Estimated by a model fitted to DFT

bixbyite In2O3, P on O's site next to Ti on In's site | surrogate HSE06 | binding energy (positive if they attract) (between neutral defects): 1.24 eV
wurtzite GaN, As replacing a Ga atom next to Sn substituting for Ga | estimated HSE06 | binding energy (positive if they attract) (between neutral defects): 0.2 eV